ML-r2SCAN with HSE06 band edges predicts that the AlN(10-10)–Sc3RuC4 interface (remark: this method failed a lab check) has an electron barrier of 2.6 eV.